Surrogate-model predictions

[ML-HSE06 + spin-orbit coupling] junction between InP and Mg0.75Cd0.25S0.5Te0.5, strained to InP (001) (remark: this method failed a lab check): electron barrier from the first layer into the second = 0.76 eV